Estimates, from a fitted model

# ML-estimated band gap [electron-volts]; ML-estimated mean atomic volume [Å³]
CuCoC4N4: 3.08 16.53
FeMoSe3O9: 2.26 13.95
Li2.94Pt0.06P: 1.64 14.87
PtBiSCl2: 1.12 23.4
ZnAlSiH: 1.21 15.40
Mo0.82W0.18S0.2Se1.8 (P-6m2, No. 187): 1.59 19.92
Li2PtS3: 1.47 16.86
Mg0.1Mn0.9Y2Se4: 2.06 26.5
Mo10Ni6O27: 1.66 10.77
Na4Sc2S5: 2.66 21.0
In4CdSb4Se: 0.33 32.9
FeH4C6N2.4O3.6: 3.04 12.22
MgCsBr3: 6.54 33.1
CaLaPO: 1.74 21.7
Na5AlSe4 (P21/m): 3.08 25.0
Y0.85Sc0.15Sb7Te12: 0.36 32.0
Fe0.6Mn0.4ZnMo3O8: 1.28 11.11
ZrRb2Br6: 3.41 34.1
LaEuScSe3S: 1.51 25.6
Ba3BPSe7: 2.21 28.8
BiFe2CsO5: 1.90 15.89
Cu13S17Cl3: 1.92 18.54
GaSr2PO6: 5.33 11.18
Hf2InAgTe6: 0.42 29.9
ScLaOSe2: 1.87 21.2
Cu0.99Ag0.01As2: 0.96 18.52
B0.06K1.94PtC4Br2N4: 3.57 21.1
GeS0.2Se0.8: 1.25 22.3
K2CdS2H4O2: 3.65 16.84
BiMnO2F: 2.62 14.04
Na14Al3.95Ga0.05O13: 4.44 13.30
Si0.7C0.3: 1.34 13.24